Surrogate-model predictions

* hexagonal Tm(0001) grown on cubic AlSb(110): ML-r2SCAN+rVV10 (remark: this method failed a lab check: work of separation) interfacial work of separation 2.16 J/m^2
* Pnma PdSi(011) on I4/mmm Ba2ZnN2(110): ML-r2SCAN+rVV10 (remark: this method failed a lab check: work of separation) interfacial work of separation 2.05 J/m^2
* cubic GaAs(100) grown on tetragonal K<sub>2</sub>HgO<sub>2</sub>(001): ML-r2SCAN+rVV10 interfacial work of separation 0.64 J/m^2
* hexagonal Be(0001) grown on rhombohedral Ti<sub>8</sub>C<sub>5</sub>(01-12): ML-r2SCAN+rVV10 interfacial work of separation 2.99 J/m^2
* cubic NbIr<sub>3</sub>(100) grown on cubic ErMg(110): ML-r2SCAN+rVV10 interfacial work of separation 4.55 J/m^2
* Pnma BiF3(101) on Pnma MoO3(100): ML-r2SCAN+rVV10 interfacial work of separation 0.18 J/m^2
* Li(110) on a SiO<sub>2</sub>(110) (rutile structure) substrate: ML-r2SCAN+rVV10 (remark: this method failed a lab check: a work of adhesion's change between two substrates) interfacial work of separation 1.58 J/m^2
* cubic LaMg(100) grown on hexagonal TaSi<sub>2</sub>(10-10): ML-r2SCAN+rVV10 interfacial work of separation 3.28 J/m^2
* rhombohedral Sb<sub>2</sub>Te<sub>2</sub>Se(0001) grown on monoclinic V<sub>2</sub>O<sub>5</sub>(001): ML-r2SCAN+rVV10 interfacial work of separation 0.31 J/m^2
* cubic CoGa(110) grown on cubic BaO(100): ML-r2SCAN+rVV10 (remark: this method failed a lab check: work of separation) interfacial work of separation 0.65 J/m^2
* cubic Au(110) grown on rhombohedral AlF<sub>3</sub>(10-14): ML-r2SCAN+rVV10 (remark: this method failed a lab check: work of separation) interfacial work of separation 0.41 J/m^2
* cubic NaH(100) grown on cubic PbS(100): ML-r2SCAN+rVV10 interfacial work of separation 0.33 J/m^2
* cubic LaSe(100) grown on hexagonal LaZn<sub>5</sub>(10-10): ML-r2SCAN+rVV10 interfacial work of separation 1.35 J/m^2
* orthorhombic Cu<sub>3</sub>Al(001) grown on hexagonal Mg(10-10): ML-r2SCAN+rVV10 interfacial work of separation 2.17 J/m^2
* cubic Mo(110) grown on trigonal SiTe<sub>2</sub>(01-11): ML-r2SCAN+rVV10 interfacial work of separation 3.29 J/m^2
* tetragonal TiAl(110) grown on orthorhombic LaRh(001): ML-r2SCAN+rVV10 interfacial work of separation 2.66 J/m^2
* cubic Ba<sub>3</sub>SnO(110) grown on hexagonal MoP(0001): ML-r2SCAN+rVV10 interfacial work of separation 1.6 J/m^2
* Mg(0001) on a Ti-ended TiB<sub>2</sub>(0001) (aluminium diboride structure) substrate: ML-r2SCAN+rVV10 (remark: this method has passed no lab check, and failed one on pairs that react) interfacial work of separation 2.74 J/m^2
* Ca(001) on a NbN(110) (rock salt structure) substrate: ML-r2SCAN+rVV10 (remark: this method has passed no lab check, and failed one on pairs that react) interfacial work of separation 2.77 J/m^2
* Pnma ZrPtGe(001) on Fm-3m Ir2P(100): ML-r2SCAN+rVV10 interfacial work of separation 4.63 J/m^2
* orthorhombic Nb<sub>2</sub>B<sub>3</sub>(010) grown on monoclinic La<sub>2</sub>SiO<sub>5</sub>(100): ML-r2SCAN+rVV10 (remark: this method failed a lab check: work of separation) interfacial work of separation 1.81 J/m^2
* cubic Al(111) grown on orthorhombic Ba<sub>2</sub>ZnBi<sub>2</sub>(011): ML-r2SCAN+rVV10 (remark: this method failed a lab check: work of separation) interfacial work of separation 0.96 J/m^2
* hexagonal Ti<sub>2</sub>AlC(0001) grown on rhombohedral TlErS<sub>2</sub>(0001): ML-r2SCAN+rVV10 (remark: this method failed a lab check: work of separation) interfacial work of separation 1.39 J/m^2
* tetragonal Pd<sub>4</sub>S(100) grown on hexagonal Ru(0001): ML-r2SCAN+rVV10 interfacial work of separation 3.83 J/m^2
* hexagonal LaGa<sub>2</sub>(0001) grown on cubic Ag(100): ML-r2SCAN+rVV10 interfacial work of separation 2.05 J/m^2
* Pd(001) on a PtSi(111) (MnP structure) substrate: ML-r2SCAN+rVV10 (remark: this method has passed no lab check, and failed one on pairs that react) interfacial work of separation 3.68 J/m^2
* cubic Ir<sub>2</sub>P(110) grown on cubic Ni(110): ML-r2SCAN+rVV10 interfacial work of separation 3.83 J/m^2
* monoclinic Ni<sub>3</sub>Sn<sub>4</sub>(100) grown on hexagonal AlTi<sub>4</sub>N<sub>3</sub>(0001): ML-r2SCAN+rVV10 interfacial work of separation 4.02 J/m^2
* cubic TiW(100) [bcc (100)] grown on cubic Li<sub>3</sub>Sb(110): ML-r2SCAN+rVV10 (remark: this method failed a lab check: work of separation) interfacial work of separation 1.65 J/m^2
* tetragonal In(110) grown on monoclinic TaS<sub>3</sub>(10-2): ML-r2SCAN+rVV10 interfacial work of separation 0.46 J/m^2
* tetragonal Nb<sub>4</sub>N<sub>5</sub>(100) grown on cubic Co(110): ML-r2SCAN+rVV10 interfacial work of separation 2.84 J/m^2
* tetragonal In(101) grown on cubic ZnTe(111)A: ML-r2SCAN+rVV10 (remark: this method failed a lab check: work of separation) interfacial work of separation 0.51 J/m^2